Surrogate-model predictions for known or invented materials (not calculations).

According to ML-r2SCAN+rVV10 with HSE06 band edges, LaYO$_3$ (100) contacted by MoP (10-10) (remark: this method failed a lab check) has an electron barrier of 2.94 eV.
According to ML-r2SCAN+rVV10 with HSE06 band edges, Ba$_2$ZnN$_2$ (001) contacted by LaBi (100) (remark: this method failed a lab check) has an electron barrier of 0.47 eV.
At the ML-r2SCAN+rVV10 with HSE06 band edges level, CaO$_2$ (001) contacted by Cu (111) (remark: this method failed a lab check) shows an electron barrier of 3.68 eV.
At the ML-r2SCAN+rVV10 with HSE06 band edges level, Fm-3m Ca(100) on P63mc InN(10-10) (remark: this method failed a lab check) shows an electron barrier of -0.83 eV.
At the ML-r2SCAN+rVV10 with HSE06 band edges level, LaOF (001) contacted by Ga (111) (remark: this method failed a lab check) shows an electron barrier of 2.91 eV.
At the ML-r2SCAN+rVV10 with HSE06 band edges level, KDyS$_2$ (10-14) contacted by Ir (111) (remark: this method failed a lab check; 4f levels left out) shows an electron barrier of 1.10 eV.
At the ML-r2SCAN+rVV10 with HSE06 band edges level, cubic ZnS (110) contacted by Sr$_3$SnO (110) (remark: this method failed a lab check) shows an electron barrier of 0.73 eV.
According to ML-r2SCAN+rVV10 with HSE06 band edges, tetragonal PbTiO$_3$ (210) contacted by Hf$_2$S (0001) (remark: this method failed a lab check) has an electron barrier of 0.24 eV.
According to ML-r2SCAN+rVV10 with HSE06 band edges, NaTlO$_2$ (10-14) contacted by CuAu (101) (remark: this method failed a lab check) has an electron barrier of -0.29 eV.
At the ML-r2SCAN+rVV10 with HSE06 band edges level, Fm-3m Cu(111) on P63mc CdS(0001)B, fit 2 (remark: this method failed a lab check) shows an electron barrier of 0.39 eV.
At the ML-r2SCAN+rVV10 with HSE06 band edges level, Bi$_2$Te$_2$Se (0001) contacted by Zr$_5$Al$_3$C (10-10) (remark: this method failed a lab check) shows an electron barrier of -0.64 eV.
At the ML-r2SCAN+rVV10 with HSE06 band edges level, MgO (100) contacted by IrO$_2$ (100) (remark: this method failed a lab check) shows an electron barrier of 4.13 eV.
At the ML-r2SCAN+rVV10 with HSE06 band edges level, Te$_2$SO$_7$ (010) contacted by LaSn$_3$ (110) (remark: this method failed a lab check) shows an electron barrier of 1.29 eV.
According to ML-r2SCAN+rVV10 with HSE06 band edges, Mg$_3$Nb$_6$O$_{11}$ (11-20) contacted by Al (111) (remark: this method failed a lab check) has an electron barrier of 0.48 eV.
At the ML-r2SCAN+rVV10 with HSE06 band edges level, P63/mmc Ru(10-11) on F-43m SiC(110) (remark: this method failed a lab check) shows an electron barrier of 0.68 eV.
At the ML-r2SCAN+rVV10 with HSE06 band edges level, TeO$_2$ (101) contacted by Ti$_2$GaN (0001) (remark: this method failed a lab check) shows an electron barrier of 1.62 eV.